Machine-learning estimates, not calculations

Crystal	Theory	Remark	Work per unit area to separate the interface into two free surfaces [J/m2]
P6<sub>3</sub>/mmc Ti<sub>2</sub>AlC (0001) deposited on I4/mmm WSi<sub>2</sub> (101)	estimated r²SCAN+rVV10	-	4.36
P6<sub>3</sub>/mmc Mg (10-10) deposited on Cmce Ga (100)	estimated r²SCAN+rVV10	-	1.39
R-3m Y<sub>2</sub>C (0001) deposited on F-43m ErNiSb (110)	estimated r²SCAN+rVV10	this method failed a lab check: work of separation	2.19
I4/mmm Ba2ZnN2(110) on Fm-3m BaF2(110)	estimated r²SCAN+rVV10	-	0.51
P6<sub>3</sub>/mmc Dy (0001) deposited on I4/mmm TiGa<sub>3</sub> (112)	estimated r²SCAN+rVV10	-	2.74
Pm-3m NbIr<sub>3</sub> (100) deposited on Fd-3m HfW<sub>2</sub> (111)	estimated r²SCAN+rVV10	-	6.55
I-42m Cu<sub>2</sub>CdSnTe<sub>4</sub> (103) deposited on Pna2<sub>1</sub> ZnCl<sub>2</sub> (100)	estimated r²SCAN+rVV10	-	0.44
Pbam Y<sub>4</sub>C<sub>5</sub> (010) deposited on P6<sub>3</sub>/mmc Co (10-11)	estimated r²SCAN+rVV10	-	3.27
Fd-3m Pd<sub>13</sub>Te<sub>3</sub> (100) deposited on Im-3m Nb (100)	estimated r²SCAN+rVV10	-	5.13
Pm-3m MgAu(110) on I-42m V3S(110)	estimated r²SCAN+rVV10	-	2.1
Pbcn W2C(010) on Pm-3m TiRu(100)	estimated r²SCAN+rVV10	-	5.02
P42/mnm IrO2(110) on P6/mmm YB2(10-11)	estimated r²SCAN+rVV10	-	3.75